{"compound": "Fe24Cu4Ni2Sn6Pt3", "space_group": "P-3m1, no. 164", "method": "ML-r²SCAN", "estimated band gap with spin-orbit coupling [eV]": 0.00}
{"compound": "MgNi3O6", "space_group": "Cmmm", "method": "ML-r²SCAN", "strongest infrared line [cm-1]": 597}